Rough figures, taken from calculations and perturbed at random.

Evaluating the metastable ε(1-/0) − Ev for Al on Ge's site next to a vacancy of O in rutile GeO2 (P42/mnm) with approximate HSE gives about 3.3 eV.
Approximate HSE predicts the change in the band discontinuities ΔEv and ΔEc (Al0.25Ga0.75N minus GaN) for Sc incorporated on Al or Ga sites at the Al0.25Ga0.75N/GaN(0001) heterojunction interface (areal density 2.85 × 10¹⁴ cm⁻²) to be about 0.0 eV.
For reference, the approximate HSE migration energy for two-dimensional diffusion in the (0 0 1) plane for V_{Al}-mediated Mg_{Al} diffusion in wurtzite AlN (P6_3mc, no. 186, q = -4) (remark: The guest and the vacancy have formal charges of one sign, so they may repel, and be kept together only by the definition) is 2.8 eV.
Our approximate HSE estimate of the migration barrier along [0 1 0] for migration of the gallium interstitial in orthorhombic YF3 (Pnma, no. 62, q = +1) is 0.79 eV.
In approximate r²SCAN, the energy of the highest saddle point for an impurity jump associated with V_{Ta}-mediated Mo_{Ta} diffusion in bcc Ta (Im-3m, no. 229) is 1.4 eV.
The approximate r²SCAN value of the complex binding energy (isolated defects minus complex) for Mg_{Si}^2- + O_{C}^2+ -> (Mg_{Si}-O_{C})^0 for a magnesium–oxygen defect pair (Mg_{Si}–O_{C}) in 4H-SiC is about 3.38 eV.
The approximate HSE value of the barrier to long-range migration in three dimensions for V_{S}-mediated Se_{S} diffusion in zincblende ZnS (F-43m, no. 216, q = +2) is about 1.8 eV.
For an aluminum–lanthanum defect pair (Al_{Zr}–La_{Hf}) in ordered Hf0.5Zr0.5O2 (Pc, no. 7, ordered alloy phase) (remark: the host may rearrange around Al_Zr–La_Hf(0)), the complex binding energy (isolated defects minus complex) for neutral defects at the approximate HSE level of theory is about 1.5 eV.
Approximate PBE0 ε(0/2+) − Ev for S on O's site next to a vacancy of O in alpha-quartz SiO2 (P3221) (remark: S_O–v_O(+2) has rearranged away from the named sites; S_O–v_O(+2) may not be converged): about 3.72 eV.
For the ε(1-/0) − Ev of Ge on Zr's site next to Sc on Zr's site in monoclinic ZrO2 (P21/c), approximate HSE yields 0.88 eV.
Within the approximate r²SCAN approximation, the lowest energy found relative to the nearest-neighbour configuration for defects 4.16 Å apart in charge state -4 for a carbon–strontium defect pair (C_{O}–Sr_{Hf}) in ferroelectric orthorhombic HfO2 takes the value about -0.99 eV.
The approximate r2SCAN (Ansatz, unrelaxed) functional places the change in n-type Schottky barrier height for B for Si in plane 3 (site 1, with 4 Si as neighbours) at a contact of amorphous Ti0.50Si0.50 on Si, sample 23 at about 0.38 eV.
Next is a boron–bismuth defect pair (B_{Si}–Bi_{Si}) in diamond cubic Si (Fd-3m, no. 227), where approximate r²SCAN puts the lowest energy found relative to the nearest-neighbour configuration for defects 5.45 Å apart in charge state 0 at about 0.1 eV.
The approximate r2SCAN+rVV10 value of the ideal work of separation for tetragonal AlInP2(100) [zincblende (110)] covered by orthorhombic YScO3(001) is about 2.31 J m⁻².
Evaluating the lowest energy found relative to the nearest-neighbour configuration for defects 4.16 Å apart in charge state -3 for a carbon–lanthanum defect pair (C_{O}–La_{Hf}) in polar orthorhombic HfO2 (Pca2_1, no. 29) with approximate r²SCAN gives -0.61 eV.
Going by approximate HSE06 with spin–orbit coupling, the conduction band lineup (Zn0.5625Cd0.4375S0.8125Te0.1875 measured from Zn0.6875Mg0.3125S0.4375Se0.5625) for Zn0.6875Mg0.3125S0.4375Se0.5625/Zn0.5625Cd0.4375S0.8125Te0.1875 on GaAs(001) should be about -0.7 eV.
